Cu2YVO6 in Fm-3m, cubic / ML-r2SCAN+U / VB1–VB2 splitting in the spin channel of the VBM 0.00 eV